Please note that all values here are machine-learned estimates of the indicated method's results, not actual calculations or measurements. Some random noise has been added.

Note on a pair of adjacent defects in rutile TiO2 comprising the Bi-on-O substitution and C at an interstitial site: binding energy (cost of moving the two defects far apart, all species neutral) with ML-estimated HSE06 is -0.37 eV.
If ML-estimated HSE06 is used for the 1NN complex of interstitial Nb with Cl on the C sublattice in 4H-SiC, the resulting association energy (energy released on pairing, with all species neutral) is 2.0 eV.
Within the ML-estimated HSE06 approximation, the pair stabilization energy (energy saved by combining two neutral defects into a neutral complex) for zinc-blende GaSb containing Bi occupying one Sb site and the Co interstitial as nearest neighbours takes the value 0.75 eV.
With ML-estimated HSE06, the binding energy (cost of moving the two defects far apart, all species neutral) for a defect pair in litharge-type SnO with Fe at an interstitial site next to Ga occupying one Sn site is 1.4 eV.
Q: What is the ML-estimated HSE06 neutral-state binding energy for the S monovacancy in the first coordination shell of the Re_Mo substitutional defect in MoS2 (P63/mmc)? A: 0.57 eV.
The ML-estimated HSE06 number for the association energy (energy released on pairing, with all species neutral) of Te substituting for O and substitutional Hf on the Si site in adjacent positions in the α-quartz SiO2 lattice is 0.5 eV.
Based on ML-estimated HSE06, the binding energy for the O_i defect and S occupying one As site side by side in zinc-blende AlAs (remark: all defects neutral) is estimated at about 1.7 eV.
We report the ML-estimated HSE06 pairwise binding energy for interstitial Ni taken up by a vacant Al site in zinc-blende AlAs (remark: all defects neutral) as about 4.1 eV.
In this work, the defect-defect binding energy for the 1NN complex of an interstitial S atom with an extra N atom between lattice sites in Y2O3 (Ia-3) (remark: all defects neutral) at the ML-estimated HSE06 level is 2.5 eV.
Next is the first-neighbour pair formed by an extra Ag atom between lattice sites and S occupying one As site in BAs (F-43m), where ML-estimated HSE06 puts the neutral complex binding energy at 1.1 eV.
We report the ML-estimated HSE06 neutral-pair binding energy for Si2N2O containing one Fe atom in an interstitial position and a vacancy left by a missing N atom as nearest neighbours as 4.7 eV.
[ML-estimated HSE06] The defect-pair binding energy (all species neutral, positive for attraction) for a pair of adjacent defects in SnO2 comprising an interstitial Ni atom and Se substituting for O is 0.3 eV.
The short answer is that the ML-estimated HSE06 defect-pair binding energy (all species neutral, positive for attraction) for the 1NN complex of one Nb atom in place of a host Al atom with Au at an interstitial site in AlN is 2.77 eV.
